TiRuGe [Pnma, orthorhombic] by ML-r²SCAN → interband ε2 (0.5 eV) 42.2
RbLa$_4$ScCo$_2$O$_{10}$ [P4$_2$/mmc, tetragonal] by ML-r²SCAN+U → lead of parallel spins over the best other order -59 meV per magnetic atom